Machine-learning estimates, not calculations

Crystal; Symmetry; Case; Functional; Migration barrier [eV]
CaF2; Fm-3m; Sn migration by the vacancy mechanism, fluorite-type, on Ca's site, paired with a vacancy of Ca, charge -2; surrogate HSE06; 1.99
tetragonal ZrO2; P42/nmc; Co interstitial migration, q = +3; ML-r2SCAN; 2.67
Y2O3; Ia-3; S migration by the interstitial mechanism, bixbyite, charge +2; ML-r2SCAN; 1.77
GaSb (gallium antimonide); -; Se interstitial migration, q = -2; ML-predicted r2SCAN; 1.08
θ-Al2O3; C2/m; Ru interstitial migration, q = 0; ML-estimated HSE06; 0.58
ZnTe (zinc telluride); -; P interstitial migration, q = +3; estimated HSE06; 1.13
SiC; F-43m; Fe migration by the interstitial mechanism, 3C, charge +1; ML-estimated r2SCAN; 2.57
GeO2; P42/mnm; S migration by the interstitial mechanism, rutile, charge 0; ML-predicted HSE06; 0.86
garnet Al5Y3O12; Ia-3d; vanadium interstitial migration, q = +2; surrogate HSE06; 1.13
CdTe (cadmium telluride); -; diffusion of Te-site N via Te vacancies, q = -1; ML-predicted r2SCAN; 1.86
InP (indium phosphide); -; Mn interstitial migration, q = +1; ML-estimated r2SCAN; 0.63
ZnSe (zinc selenide); -; W interstitial migration, q = +3; ML-predicted HSE06; 1.49